Estimates for ideal, clean interfaces

According to surrogate r²SCAN+rVV10, monoclinic YTaO₄(010) deposited on orthorhombic Ag₂BaSnSe₄(001) has a W_sep of 0.61 J/m^2.
At the surrogate r²SCAN+rVV10 level, I4/mmm NbPd3(101) on Pnma Ru2Si(100) shows a W_sep of 5.98 J/m^2.